Surrogate-model predictions

1. P6/mmm AlB2(0001) on Pm-3m CoGa(111): estimated r2SCAN+rVV10 work of separation 4.1 J/m²
2. molybdenum phosphide (101̄0) (P6̄m2) deposited on vanadium phosphide (101̄0) (P6₃/mmc): estimated r2SCAN+rVV10 work of separation 2.9 J/m²
3. calcium tungstate (001)/Pt₃Sn(111) interface: estimated r2SCAN+rVV10 (remark: this method failed a lab check: a work of adhesion's change between two substrates) work of separation 0.5 J/m²
4. divanadium carbide (111) (Pbcn) deposited on PdCoO₂(0001) (R3̄m): estimated r2SCAN+rVV10 work of separation 5.1 J/m²
5. SmRh(110) (Pm3̄m) deposited on cesium hexachloroplatinate (110) (Fm3̄m): estimated r2SCAN+rVV10 (remark: this method failed a lab check: work of separation) work of separation 1.5 J/m²
6. TaIr₃(110) (Pm3̄m) deposited on tetrairon nitride (110) (Pm3̄m): estimated r2SCAN+rVV10 work of separation 6.3 J/m²
7. P63/mmc Mg(0001) on P63/mmc GaS(0001): estimated r2SCAN+rVV10 (remark: this method failed a lab check: work of separation) work of separation 0.3 J/m²
8. Fm-3m AcH2(110) on P63/mmc TaS2(0001): estimated r2SCAN+rVV10 work of separation 2 J/m²
9. tantalum diboride (101̄1) (P6/mmm) deposited on FeAl₆(100) (Cmcm): estimated r2SCAN+rVV10 work of separation 2.4 J/m²
10. lead(111) (Fm3̄m) deposited on calcium chloride (100) (Pnnm): estimated r2SCAN+rVV10 (remark: this method failed a lab check: work of separation) work of separation 0.2 J/m²
11. Ce(111) on MgAl2O4(001) (spinel structure): estimated r2SCAN+rVV10 (remark: this method failed a lab check: a work of adhesion's change between two substrates) work of separation 1.1 J/m²
12. molybdenum dioxide (100) (P4₂/mnm) deposited on pentamolybdenum trisilicide (101) (I4/mcm): estimated r2SCAN+rVV10 work of separation 3 J/m²
13. Pm-3m Ti3AlN(111) on I4/mmm In(101): estimated r2SCAN+rVV10 work of separation 2.3 J/m²
14. dimolybdenum boride (001) (I4/mcm) deposited on LiTl(100) (Pm3̄m): estimated r2SCAN+rVV10 work of separation 2.3 J/m²
15. copper(111) (Fm3̄m) deposited on Sr₃GaN₃(0001) (P6₃/m): estimated r2SCAN+rVV10 (remark: this method failed a lab check: work of separation) work of separation 1.5 J/m²
16. thallium monoselenide (100) (I4/mcm) deposited on indium monoselenide (0001) (R3m): estimated r2SCAN+rVV10 work of separation 0.3 J/m²